# Estimates from a network trained on simulations for real and hypothetical materials

amorphous As–Te–S (15 at.% As, 66 at.% Te and 19 at.% S) by ML-r2SCAN with HSE06's shift (remark: a learned potential made the glass; this method failed a lab check) → predicted Tauc band gap 0.63 eV
amorphous SiHfScOx (Si:Hf:Sc = 42:35:23) by ML-r2SCAN with HSE06's shift (remark: a learned potential made the glass; this method failed a lab check) → predicted Tauc band gap 5.91 eV
amorphous InZnSnZrOx (In:Zn:Sn:Zr = 59:23:13:5) by ML-r2SCAN with HSE06's shift (remark: a learned potential made the glass; this method failed a lab check) → predicted Tauc band gap 2.19 eV
amorphous Ga44P35Al17Ti4 oxide by ML-r2SCAN with HSE06's shift (remark: a learned potential made the glass; this method failed a lab check) → predicted Tauc band gap 4.90 eV
amorphous Ge–As–Se (15 at.% Ge, 61 at.% As and 24 at.% Se) by ML-r2SCAN with HSE06's shift (remark: a learned potential made the glass; this method failed a lab check) → predicted Tauc band gap 0.97 eV
amorphous In–Si–As–S (8 at.% In, 12 at.% Si, 4 at.% As and 76 at.% S) by ML-r2SCAN with HSE06's shift (remark: a learned potential made the glass; this method failed a lab check) → predicted Tauc band gap 2.28 eV
amorphous As28Si11Sb12Nb49 by ML-r2SCAN with HSE06's shift (remark: a learned potential made the glass; this method failed a lab check) → predicted Tauc band gap 2.32 eV
amorphous B45Al35Si20 oxide by ML-r2SCAN with HSE06's shift (remark: a learned potential made the glass; this method failed a lab check) → predicted Tauc band gap 7.00 eV
amorphous Ge–Sb–S (3 at.% Ge, 26 at.% Sb and 71 at.% S) by ML-r2SCAN with HSE06's shift (remark: a learned potential made the glass; this method failed a lab check) → predicted Tauc band gap 1.83 eV
amorphous hafnium tungsten oxide (W/(Hf+W) = 0.1) by ML-r2SCAN with HSE06's shift (remark: a learned potential made the glass; this method failed a lab check) → predicted Tauc band gap 4.31 eV
amorphous Si-Hf-O (cation ratio Si:Hf = 83:17) by ML-r2SCAN with HSE06's shift (remark: a learned potential made the glass; this method failed a lab check) → predicted Tauc band gap 6.50 eV
amorphous Si79Al21 oxynitride with 20% N by ML-r2SCAN with HSE06's shift (remark: a learned potential made the glass; this method failed a lab check) → predicted Tauc band gap 5.90 eV
amorphous SiLaKOx (Si:La:K = 66:19:15) by ML-r2SCAN with HSE06's shift (remark: a learned potential made the glass; this method failed a lab check) → predicted Tauc band gap 6.43 eV
amorphous Ge40Pb28Hf20Si12 oxide by ML-r2SCAN with HSE06's shift (remark: a learned potential made the glass; this method failed a lab check) → predicted Tauc band gap 4.32 eV
amorphous Sn–Ga–Ge–Se (41 at.% Sn, 16 at.% Ga, 20 at.% Ge and 23 at.% Se) by ML-r2SCAN with HSE06's shift (remark: a learned potential made the glass; this method failed a lab check) → predicted Tauc band gap 0.27 eV
amorphous Hf58N42 oxynitride with 7% N by ML-r2SCAN with HSE06's shift (remark: a learned potential made the glass; this method failed a lab check) → predicted Tauc band gap 3.92 eV